Estimates from a network trained on simulations for known or invented materials (not simulated directly)

Crystal  Symmetry  Functional  ωp [eV]
CaMgSn2Ge  I4mm  ML-r²SCAN  5.35
dizirconium silicide (Zr2Si)  No. 189  ML-r²SCAN  2.82
ordered SrGa1.5Al2.5  No. 115  ML-r²SCAN  4.14
BiSbTe  Pnma  ML-r2SCAN+rVV10  0.81
Hf3VSe8  R-3m  ML-r2SCAN+rVV10  1.26
SnCrAu2  No. 225  ML-r²SCAN  5.92
Rh14Tm15Ca7S43  No. 164  ML-r²SCAN  1.23
AuCo2Sc  No. 225  ML-r²SCAN  3.92
Au7Mn  No. 225  ML-r²SCAN  6.38
ZnMg2Ca  No. 63  ML-r²SCAN  4.94
Cd4SrBa3Ge4  No. 193  ML-r²SCAN  1.05
Ag4Te3S8  R-3m  ML-r²SCAN  1.18